Machine-learning estimates, not calculations

## Ta-terminated Ta$_{2}$N (10$\bar{1}$1) with a Ca (111) overlayer
ML-predicted r²SCAN+rVV10 results
remark: this method has passed no lab check, and failed one on pairs that react
work of separation W$_{sep}$: 2.52 J/m^2

## R-3m La2GeI2(0001) on P43212 Cu2S(102)
ML-predicted r²SCAN+rVV10 results
work of separation W$_{sep}$: 0.26 J/m^2

## Y$_{2}$Ti$_{2}$O$_{7}$ (100) on a CaWO$_{4}$ (001) substrate
ML-predicted r²SCAN+rVV10 results
work of separation W$_{sep}$: 1.32 J/m^2

## WSi$_{2}$ (101) on an YF$_{3}$ (010) substrate
ML-predicted r²SCAN+rVV10 results
remark: this method failed a lab check: work of separation
work of separation W$_{sep}$: 0.29 J/m^2